Values estimated by a neural network for materials that may not exist (not simulated directly):

We ran ML-r²SCAN+rVV10 with HSE06 band edges on cubic SrSe(100) contacted by trigonal Sb2Te(0001) (remark: this method failed a lab check) and found that its electron barrier is 2.05 eV.

When trigonal BaZnO2(10-10) contacted by TiAl3-type NbGa3(112) is calculated with ML-r²SCAN+rVV10 with HSE06 band edges (remark: this method failed a lab check), the electron barrier is 1.23 eV.

When α-GaF3(01-12) contacted by monoclinic NbAs2(20-1) is calculated with ML-r²SCAN+rVV10 with HSE06 band edges (remark: this method failed a lab check), the electron barrier is 1.31 eV.

We ran ML-r²SCAN+rVV10 with HSE06 band edges on BaGa2Te4(100) [P4/nbm] contacted by cubic YP(100) (remark: this method failed a lab check) and found that its electron barrier is 0.13 eV.

When P-6m2 TaN(11-20) on P63/mmc Sc2O2S(0001) is calculated with ML-r²SCAN+rVV10 with HSE06 band edges (remark: this method failed a lab check), the electron barrier is 0.79 eV.

When scheelite-type SrZnF4(101) contacted by MgCu2-type ScNi2(111) is calculated with ML-r²SCAN+rVV10 with HSE06 band edges (remark: this method failed a lab check), the electron barrier is 0.83 eV.

When t-ZrO2(100) contacted by hexagonal Ti(10-10), coincidence cell 2 is calculated with ML-r²SCAN+rVV10 with HSE06 band edges (remark: this method failed a lab check), the electron barrier is 1.02 eV.

When cubic GaAs(111)B contacted by MgCu2-type HfMo2(100) is calculated with ML-r²SCAN+rVV10 with HSE06 band edges (remark: this method failed a lab check), the electron barrier is 0.85 eV.

When tetragonal KrF2(101) contacted by cubic SrPd2(100) is calculated with ML-r²SCAN+rVV10 with HSE06 band edges (remark: this method failed a lab check), the electron barrier is 0.44 eV.

We ran ML-r²SCAN+rVV10 with HSE06 band edges on monoclinic Li3TaO4(001) contacted by face-centered cubic Pt(100) (remark: this method failed a lab check) and found that its electron barrier is 2.93 eV.

When P63/mmc Co(10-11) on R-3m B(01-12) is calculated with ML-r²SCAN+rVV10 with HSE06 band edges (remark: this method failed a lab check), the electron barrier is 1.40 eV.

We ran ML-r²SCAN+rVV10 with HSE06 band edges on γ-Sr2GeSe4(010) contacted by full-Heusler Co2MnAl(100) (remark: this method failed a lab check) and found that its electron barrier is 0.62 eV.

We ran ML-r²SCAN+rVV10 with HSE06 band edges on rhombohedral RbHoSe2(10-14) contacted by cubic TbHg(110) (remark: this method failed a lab check; 4f levels left out) and found that its electron barrier is 0.35 eV.

We ran ML-r²SCAN+rVV10 with HSE06 band edges on orthorhombic BaCu2S2(001) contacted by cubic TaC(100) (remark: this method failed a lab check) and found that its electron barrier is 1.17 eV.

When Pnma NiSi(111) on R-3m RbLuSe2(0001) is calculated with ML-r²SCAN+rVV10 with HSE06 band edges (remark: this method failed a lab check), the electron barrier is 2.68 eV.

When orthorhombic InPO4(010) contacted by cubic HfN(100) is calculated with ML-r²SCAN+rVV10 with HSE06 band edges (remark: this method failed a lab check), the electron barrier is 1.02 eV.

We ran ML-r²SCAN+rVV10 with HSE06 band edges on cubic InAs(110) contacted by cubic TiC(100) (remark: this method failed a lab check) and found that its electron barrier is -0.42 eV.

When Pnma PtGe(001) on P63mc GaN(11-20) is calculated with ML-r²SCAN+rVV10 with HSE06 band edges (remark: this method failed a lab check), the electron barrier is 1.14 eV.

When cubic BAs(110) contacted by MAX-phase Zr2InN(0001) is calculated with ML-r²SCAN+rVV10 with HSE06 band edges (remark: this method failed a lab check), the electron barrier is 1.14 eV.

We ran ML-r²SCAN+rVV10 with HSE06 band edges on I4/mcm Ta2Ni(110) on P-42m AgIn5Se8(001) (remark: this method failed a lab check) and found that its electron barrier is 0.65 eV.

We ran ML-r²SCAN+rVV10 with HSE06 band edges on h-YInO3(11-20) contacted by hexagonal Re(0001) (remark: this method failed a lab check) and found that its electron barrier is 0.26 eV.

We ran ML-r²SCAN+rVV10 with HSE06 band edges on cubic GaP(111)A contacted by tetragonal ZrS(001), coincidence cell 2 (remark: this method failed a lab check) and found that its electron barrier is 1.15 eV.

We ran ML-r²SCAN+rVV10 with HSE06 band edges on P63/mmc Ti3Al(0001) on P63/mmc LaSeF(0001) (remark: this method failed a lab check) and found that its electron barrier is -0.14 eV.

We ran ML-r²SCAN+rVV10 with HSE06 band edges on Fm-3m Pt(111) on I41/amd ThSiO4(100) (remark: this method failed a lab check) and found that its electron barrier is 3.62 eV.